Values estimated by a neural network for known or invented materials (not first-principles results).

Formula	Symmetry	System	Theory	Remark	Result
Fe4Hf2As2O13	Imm2	-	ML-r2SCAN+rVV10	-	cohesive energy per atom 5.8 eV per atom
CoMo2Np2O10	C2/c	-	ML-r2SCAN+U shifted to the HSE06 gap	-	α at 589 nm (direct transitions only) 3 per μm
Re4Tc4Se3O4	Imm2	-	ML-r2SCAN+rVV10	-	magnetization 0.01 T
Cd5Ge2O9	P321	-	ML-r2SCAN	-	estimated direct band gap with SOC 1.4 eV
AgMg(110)/PtCoO2(01−12) (delafossite type) stack	-	-	ML-r2SCAN+rVV10	this method failed a lab check	contact angle θ 4 degrees
RuSi8As8S7	P1	at T = 300 K	ML-r2SCAN	-	thermal-conductivity-weighted median phonon lifetime 37 ps
SnY2MgN	P4/mmm	-	ML-r2SCAN	-	ρ_calc 5.4 g/cm3
SnMoO5	C2/c	-	ML-r2SCAN+rVV10	-	θ_D (from mean phonon frequency) 742 K